Predictions of a model fitted to DFT for materials that may not exist (not calculations)

Compound  Method  Remark  Electron barrier [eV]
Ta$_4$AlC$_3$(0001) (P6$_3$/mmc)/ZnGa$_2$Se$_4$(100) (I$\bar{4}$) interface  ML-r2SCAN+rVV10 with HSE06 band edges  this method failed a lab check  1.39